Crystal & Space group & Case & Theory & E$_{vac}$ − E$_{VBM}$ [eV] \\
\hline
cubic NiRhF$_{4}$(110) & P2$_{1}$3, cubic & from the bulk band edges & ML-HSE & 7.66 \\
Rb2AuF6 & C2/m & (001) surface, from the bulk band edges & ML-r²SCAN & 6.60 \\
monoclinic BaCaFeF$_{7}$(001) & P2$_{1}$/c, monoclinic & from the bulk band edges & ML-HSE & 8.60 \\
monoclinic SrS$_{2}$(100) & C2/m, monoclinic & from the bulk band edges & ML-HSE & 5.29 \\
orthorhombic K$_{2}$PbH$_{6}$(010) & Cmcm, orthorhombic & from the bulk band edges & ML-HSE & 4.36 \\
orthorhombic La$_{3}$ScO$_{6}$(110) & Cmc2$_{1}$, orthorhombic & from the bulk band edges & ML-r²SCAN & 4.93 \\
zinc-blende MgTe(100) & - & from the bulk band edges & ML-r2SCAN+rVV10 & 6.96 \\
orthorhombic BiGaO$_{3}$(320) & Pca2$_{1}$, orthorhombic & from the bulk band edges & ML-HSE & 7.07 \\